Rough figures, taken from calculations and perturbed at random

With approximate HSE06, we obtain for Li replacing a Ga atom next to Si in place of one Ga atom in wurtzite GaN (space group P63mc) a pair binding energy for a Fermi level at the conduction band's bottom of 1.48 eV. Calculations on C on B's site next to O on N's site in h-BN with approximate HSE06 yield a pair binding energy (C_B(-1) + O_N(-1) → C_B–O_N(-2)) of 1.89 eV. Calculations on a complex of boron on the carbon site and boron in place of one carbon atom in 3C-SiC with approximate HSE06 yield a binding energy (positive if they attract) (Fermi level at the conduction band's bottom) of -0.33 eV. With approximate HSE06, we obtain for the nearest-neighbour pair of one In atom in place of a host Ga atom and the Be_Ga substitutional defect in zinc-blende GaAs (space group F-43m) a binding energy (positive if they attract) (Fermi level at mid-gap) of -0.06 eV. With approximate HSE06, we obtain for the Si_La-V_O pair in hexagonal La2O3 a neutral complex dissociation energy of 0.68 eV. With approximate HSE06, we obtain for a Ga_Ge substitution beside Al in place of one Ge atom in tetragonal GeO2 (remark: the host may rearrange around Al_Ge–Ga_Ge(+1)) an energy lowering upon pairing, Al_Ge(0) + Ga_Ge(0) + h⁺ → Al_Ge–Ga_Ge(+1) of -0.04 eV. Calculations on a nearest-neighbor pair of Mg at a Si site and substitutional B on the Si sublattice in beta-Si3N4 (space group P63/m) with approximate HSE06 yield a binding energy (positive if they attract) (B_Si(0) + Mg_Si(0) → B_Si–Mg_Si(0)) of 0.41 eV. Calculations on Ga replacing an Al atom next to Sc substituting for Al in wurtzite AlN with approximate HSE06 yield a pair binding energy for a Fermi level at mid-gap of 0.26 eV. With approximate HSE06, we obtain for the first-neighbour pair formed by Cl occupying one O site and the Sn_Zn substitutional defect in wurtzite ZnO (space group P63mc) a complex binding energy, Cl_O(+1) + Sn_Zn(+1) + e⁻ → Cl_O–Sn_Zn(+1) of -0.13 eV. With approximate HSE06, we obtain for a nearest-neighbor pair of Li in place of one Zn atom and Li at a Zn site in InGaZnO4 (space group P2/m) (an ordered alloy) (remark: the host may rearrange around Li_Zn–Li_Zn(0)) a binding energy (positive if they attract) (Li_Zn(0) + Li_Zn(0) → Li_Zn–Li_Zn(0)) of 0.29 eV. With approximate HSE06, we obtain for an Al_Hf substitution paired with a vacancy on the O site in Hf0.5Zr0.5O2 in hafnia's polar orthorhombic form, with Hf and Zr in alternate (001) planes an energy lowering upon pairing, Al_Hf(-1) + v_O(-2) → Al_Hf–v_O(-3) of 0.27 eV. Calculations on the N_O-V_O pair in anatase TiO2 with approximate HSE06 (remark: N_O–v_O(+1) is lower with its parts further apart; a level of N_O–v_O may be missing) yield a neutral binding energy of 2.23 eV.